Surrogate-model predictions

{"formula": "monoclinic HfO2", "case": "Cu_i defect and one Be atom in place of a host Hf atom side by side", "xc": "estimated HSE06", "binding energy (positive if they attract) (Be_Hf(0) + Cu_i(+2) → Be_Hf–Cu_i(+2)) [eV]": 1.61}